Estimated by a model fitted to DFT

Formula, Method, Remark, Result
interface between Ni(111) and WB(112) (α-MoB type), ML-estimated r2SCAN+rVV10, "this method has passed no lab check, and failed one on pairs that react", interfacial cleavage energy 4.49 J m⁻²
KH(100) with a TaMoN(001) overlayer, ML-estimated r2SCAN+rVV10, this method failed a lab check: work of separation, work of separation (WoS) 0.79 J m⁻²
ErMg(110) with a Ti2AlC(0001) overlayer, ML-estimated r2SCAN+rVV10, -, work of separation (WoS) 2.99 J m⁻²
BP(100) with a GaO2H(100) overlayer, ML-estimated r2SCAN+rVV10, -, work of separation (WoS) 1.54 J m⁻²